Estimated by a model fitted to DFT

When S_C–Sb_C in diamond (carbon) is calculated with ML-HSE06 hybrid DFT, the association energy (isolated defects minus complex) for neutral pair from neutral constituents is 2.86 eV.
When the hafnium–vacancy pair moving on the carbon sublattice in titanium carbide [No. 225] (rock-salt) is calculated with surrogate r2SCAN meta-GGA, the migration barrier is 4.82 eV.